Estimates, from a fitted model

For each compound: ML-estimated high-frequency dielectric constant; ML-estimated band gap energy [eV]; ML-estimated Young's modulus [GPa]; ML-estimated linear thermal expansion coefficient [10⁻⁶ K⁻¹]
Na14Fe4O13 3.09 2.16 63 21
K4Ni3F10 2.09 5.29 91 19
In(BO2)3 2.93 5.24 167 9
Ba3MgAs2O9 3.27 5.23 113 14
RbZnSbICl11 3.28 2.42 14.1 31
CoN3 8.0 2.16 170 13
BaAsI3Cl2 4.51 2.58 18.5 29
CeCo4P12 (Im-3) 21.5 0.18 272 7.8
KAlSe2 4.08 3.54 26.3 25
Ca3In2N4 6.1 1.81 150 11
Mo1.648Ge0.412Se3 12.0 0.63 97 10
Rb2GdF5 2.06 8.59 40.7 24
Zn7CrN12 5.3 2.13 108 10
CdSn3Bi2S10 8.7 1.36 54 12
RbGaAg4Se4 6.7 1.39 33.4 22
Y0.58VB0.42O4 3.97 3.31 127 5.1
CaLa2Nb3Co3O16 5.6 1.93 203 10
Ir0.02Zr0.98Br3.1 (P6_3/mcm) 8.6 1.02 22.7 28
ZnAgP 15.7 0.81 98 17
Cd0.43Hg0.57Se 8.9 0.68 42.0 3.7
ScAgTe2 11.2 0.79 54 16
Li3ZrNbB6O15 3.02 4.33 102 12
Cs4Fe2Se1.25S3.75 4.15 1.41 23.5 25
Eu2Ag3Cl7 3.38 3.08 29.0 23